Estimates, from a fitted model

Columns: ML-estimated band gap [electron volts]; ML-estimated room-temperature thermal conductivity [W m⁻¹ K⁻¹]
SrO4Sn2Si4 1.42 10.6
Cs2ZnGe3O8 5.00 1.81
Tl5Li6(NO2)11 2.89 1.27
BaAgPS3 3.04 0.71
CdTiSe3 0.64 0.90
InP0.76Sb0.24 0.90 9.2
Ca2TaN3 2.73 4.85
GaAgGeO4 3.36 2.09
Tl0.9Rb0.1AgTe 0.71 0.273
CsNdGeS4 3.29 0.92
CrAs0.05P0.95S4 1.39 4.13
KAl5S6 2.92 3.40
GdSeI 2.96 1.37
ZnTi0.4Ge0.6O3 3.67 2.72
Sb0.4As0.6SI (No. 62) 1.92 0.88
Er2MnSe4 (No. 227) 2.11 2.27
Pd0.25Ru0.75S2 0.94 12.0
Tl3V2BiSe11 0.92 0.473
SmCu0.2Ag0.8S2 2.08 0.66
K3In5S9 2.70 1.63
Na3Hf2In3W6O28 3.95 2.36
LiBi3O5 2.69 1.44
Tl0.05TePb0.95 0.32 1.61
Ce0.99Tb0.01O2 3.23 10.8
LiErCdSe3 2.39 1.55
TbPSe4 1.90 1.63
La2K2Sb2Se1.35S7.65 2.09 0.87
Cu0.71Zn0.29Cr2S4 1.22 2.93
PtGeAs 0.71 8.9
Rb2HfSO6 5.81 2.15
GeS9 2.80 2.07
Pr4Fe(BiS5)2 (No. 57) 0.81 0.81